| compound | theory | remark | result |
|---|---|---|---|
| monolayer WSSe (S side down) on Tl(0001) | ML-r²SCAN+rVV10 | - | W_ad (unrelaxed) 0.45 J/m^2 |
| a-Si0.76B0.24O0.716N0.776 | ML-r²SCAN with HSE06's shift | a learned potential made the glass; this method failed a lab check | estimated optical band gap (Tauc) 5.00 eV |